Machine-learning estimates, not calculations

crystal, functional, remark, work of separation [J m-2]
LuMg(100)/CoPt(101), surrogate r2SCAN+rVV10, -, 4.01
Pd7Se4(110)/AlGaN2(010) [wurtzite (10-10)], surrogate r2SCAN+rVV10, this method failed a lab check: work of separation, 1.67
boron phosphide (110)/calcium zirconate (100), surrogate r2SCAN+rVV10, -, 1.78
dihafnium silicide (001)/Mn2Au(103), surrogate r2SCAN+rVV10, -, 3.31
thorium(100)/dimolybdenum carbide (101), surrogate r2SCAN+rVV10, -, 3.76
terbium(10-10)/SrIn2P2(0001), surrogate r2SCAN+rVV10, this method failed a lab check: work of separation, 2.22
strontium hafnate (001)/LiAlSi(110), surrogate r2SCAN+rVV10, -, 1.88
Ba3SnO(100)/Sr2ZnN2(001), surrogate r2SCAN+rVV10, this method failed a lab check: work of separation, 1.26
HoTl(110)/hexagonal cadmium selenide (10-10), surrogate r2SCAN+rVV10, this method failed a lab check: work of separation, 1.21
P42/mnm SnO2(100) on R-3 Y6WO12(01-12), surrogate r2SCAN+rVV10, -, 1.34
calcium hydride iodide (001)/InGaAs2(001) [zincblende (100)], surrogate r2SCAN+rVV10, -, 0.34
hafnium(0001)/SrCu2O2(100), surrogate r2SCAN+rVV10, this method failed a lab check: work of separation, 2.51
Pd(111) on V2O5(001) (shcherbinaite structure), surrogate r2SCAN+rVV10, this method failed a lab check: a work of adhesion's change between two substrates, 0.8
osmium diphosphide (101)/gallium arsenide (100), surrogate r2SCAN+rVV10, -, 1.95
yttrium diboride (11-20)/nickel subsulfide (01-12), surrogate r2SCAN+rVV10, -, 4.04
hexagonal cobalt(10-11)/Ta5N6(0001), surrogate r2SCAN+rVV10, -, 2.96
zirconium digermanide (021)/Zr3AlN(001), surrogate r2SCAN+rVV10, -, 2.8
samarium(0001)/neodymium(0001), surrogate r2SCAN+rVV10, -, 1.93
iridium(100)/terbium vanadate (110), surrogate r2SCAN+rVV10, this method failed a lab check: work of separation, 1.44
Fm-3m Cu(100) on Fm-3m PbTe(100), surrogate r2SCAN+rVV10, this method failed a lab check: work of separation, 1.4
diiron boride (101)/lithium fluoride (100), surrogate r2SCAN+rVV10, this method failed a lab check: work of separation, 0.38
aluminum tetraoxycarbide (110)/tetragonal germanium dioxide (101), surrogate r2SCAN+rVV10, -, 1.71
Ba2ZnN2(110)/SrZn2P2(0001), surrogate r2SCAN+rVV10, -, 1.27
P-31m BaSb2O6(10-12) on P4/nmm BiOCl(001), surrogate r2SCAN+rVV10, -, 0.48